ML estimates for possibly hypothetical materials:

When C on N's site in ZnWN2 in P63/mmc is calculated with ML-r²SCAN with HSE06 band edges (remark: further charges may be stable), the trap level Et − Ev (0/−) is 0.00 eV. When yttrium cobalt silicide (YCo₆Si₄) in P-6m2, hexagonal is calculated with ML-r²SCAN, the Drude plasma frequency is 2.14 eV. We ran ML-r²SCAN on zirconium indium boride (Zr₅In₄B) in P4/mmm, tetragonal and found that its modulus of elasticity in shear is 56 GPa. When a-Si₂₀Sr₁₆.₁Y₃.₁O₆₀.₈ is calculated with an ML model of a learned potential, the density (d) is 3.56 g/cm3. When tantalum boride (Ta₅B₆) in Cmmm, orthorhombic is calculated with ML-r²SCAN, the ΔHf is -0.82 eV atom⁻¹. When the amorphous Al₀.₅B₀.₅O₀.₆N₀.₆/InAlAs₂ insulator-semiconductor interface is calculated with ML-r²SCAN with hybrid band edges (remark: a learned potential made the glass; this method failed a lab check), the conduction band lineup (Al₀.₅B₀.₅O₀.₆N₀.₆ measured from InAlAs₂) is 2.36 eV. When intermetallic Zn₅Ga₃ in Cmmm, orthorhombic is calculated with ML-r²SCAN, the Drude plasma frequency is 9.91 eV. We ran ML-HSE on barium strontium nickel oxide (Ba₂SrNi₃O₉) in P1, triclinic and found that its electronic contribution to the dielectric constant is 5.09. We ran ML-r²SCAN+rVV10 on a-AsS (atomic ratio As:S = 65:35) (remark: a learned potential made the glass) and found that its ΔE_form is 0.02 eV atom⁻¹. We ran ML-r²SCAN on a (20-21) slab of N₇OSb₈Ti₁₆ in P6₃/mmc, hexagonal and found that its WF is 3.92 eV. When a (0 0 1) slab of sodium tin oxide (Na₃SnO₈) in Immm, orthorhombic is calculated with ML-r²SCAN, the ionization energy is 4.41 eV. We ran ML-HSE06 with spin–orbit coupling on In0.8125Ga0.1875As/In0.6875Al0.3125As0.6875Sb0.3125 on GaSb(001) (remark: this method failed a lab check) and found that its valence band lineup (In₀.₈₁₂₅Ga₀.₁₈₇₅As measured from In₀.₆₈₇₅Al₀.₃₁₂₅As₀.₆₈₇₅Sb₀.₃₁₂₅) is -0.08 eV.